Estimated by a model fitted to DFT

Within surrogate r2SCAN+rVV10, CsH(100) [Fm-3m] with an IrGe(011) [Pnma] overlayer (remark: this method failed a lab check: work of separation) is found to have a work of separation W_sep of 1.06 J/m². Within surrogate r2SCAN+rVV10, the Zr-ended SrZrO3(010)–Na(110) interface (remark: this method failed a lab check: a work of adhesion's change between two substrates) is found to have a work of separation W_sep of 0.73 J/m². Within surrogate r2SCAN+rVV10, the C49-type TiSi2(001)–Sr(111) interface (remark: this method has passed no lab check, and failed one on pairs that react) is found to have a work of separation W_sep of 1.5 J/m². Within surrogate r2SCAN+rVV10, BeO(10-10) [P63mc] with a LaTe(100) [Fm-3m] overlayer (remark: this method failed a lab check: work of separation) is found to have a work of separation W_sep of 0.92 J/m².